Estimates, from a fitted model

Each compound, then its ML-estimated static dielectric constant ε_s
GeO5PTl 12.1
SmTiNbO6 33.5
Sm2Ge2S7 12.3
ClNaO15Sr6W2 14.7
Ba2YbNb0.9Ta0.1Ce0.018O6.036 34.2
N2Na2Pd 11.0
Li0.5Na0.5F 6.6
SrSn(SiO3)3 7.3
CoFI 6.4
BiCs 11.9
CrCs2OS3 7.2
Ba2O6SrTe 15.6
O3PrY 23.2
sodium nickel phosphate 7.0
SrTi0.74Hf0.26O3 163
CsRbS 7.6